A fitted model's guesses for materials that may not exist (not calculations):

Task: estimate the ML model of a dielectric-dependent hybrid + SOC result for the β-Al0.75In0.5Ga0.75O3/β-Al1.5In0.25Ga0.25O3 interface, pseudomorphic on β-Al0.5In0.25Ga1.25O3(010) (remark: this method failed a lab check).
Answer: valence-band edge of β-Al0.75In0.5Ga0.75O3 above that of β-Al1.5In0.25Ga0.25O3 0.24 eV

Task: estimate the ML-r2SCAN with HSE06 band edges result for a Sm interstitial in YSmO3 (P2_1/m) (in the growth regime where the defect forms most readily) (remark: further charges may be stable).
Answer: midgap formation energy -1.00 eV

Task: estimate the ML-r2SCAN+rVV10 with HSE06 band edges result for Co on Y's site in BaYAgTe3 (Cmcm) (in the growth that favours it most) (remark: further charges may be stable).
Answer: midgap formation energy 1.11 eV

Task: estimate the ML-r2SCAN and r2SCAN+rVV10 result for AuCr2HS4 (P-6m2).
Answer: static k value 9.5

Q: What does ML-r2SCAN+rVV10 give for Cmcm hafnium digermanide (001) on top of Pm-3m NbRh3 (110) (remark: this method failed a lab check)?
A: The work of separation is 4.18 J/m^2.

Q: What does ML-r2SCAN meta-GGA give for Rb3Lu7Mo7PCl7O32 (Imm2)?
A: The shear elastic modulus is 22.3 GPa.

Task: estimate the ML-r2SCAN+rVV10 result for P-1 Te3SeO8 (001) on top of P4/nmm tin monoxide (001) (remark: this method failed a lab check).
Answer: work of separation 0.23 J/m^2

Q: What does ML-r2SCAN meta-GGA give for the (21-30) Ni9In7Ga2 surface (P6/mmm)?
A: The work function φ is 4.28 eV.

Q: What does ML-r2SCAN meta-GGA give for the (100) SmHfPt6 surface (P4/mmm)?
A: The work function φ is 4.50 eV.

Q: What does ML-r2SCAN meta-GGA give for NaCu4S4 (P-3m1)?
A: The plasma energy ħω_p (r2SCAN) is 2.90 eV.

Q: What does ML-r2SCAN+rVV10 with HSE06 band edges give for ruthenium (0001) deposited on antimony trioxide (100) (valentinite type)?
A: The electron barrier height is 1.24 eV.

Q: What does ML-HSE06 hybrid DFT give for the (110) GdSc3O6 surface (Ibca) (from the bulk band edges)?
A: The ionization potential (IP) is 6.40 eV.

Q: What does ML-r2SCAN meta-GGA give for CaLaCu4 (P6/mmm)?
A: The shear elastic modulus is 18.2 GPa.

Task: estimate the ML-r2SCAN+rVV10 result for CdSe (P6_3mc) (temperature: 300).
Answer: isotope-pure κ_ph at T = 300 K, averaged over directions (BTE, r2SCAN) 5.3 W m⁻¹ K⁻¹

Task: estimate the ML-r2SCAN meta-GGA result for Lu2Al6As3PO22 (I4/mmm).
Answer: shear elastic modulus 118 GPa

Q: What does ML-r2SCAN with HSE06's shift give for amorphous Ni47Ti42Si11 oxide (remark: a learned potential made the glass; this method failed a lab check)?
A: The predicted Tauc-plot optical bandgap is 4.05 eV.